RhMoNb<sub>4</sub> (P2/m, monoclinic) by ML-r2SCAN => mean imaginary part of the interband dielectric function from 800 to 2500 nm 69.3
Au<sub>4</sub>PdIr<sub>3</sub>Bi<sub>8</sub>K<sub>8</sub> (Cmc2<sub>1</sub>, orthorhombic) by ML-r²SCAN+rVV10 => mean imaginary part of the interband dielectric function from 800 to 2500 nm 17.9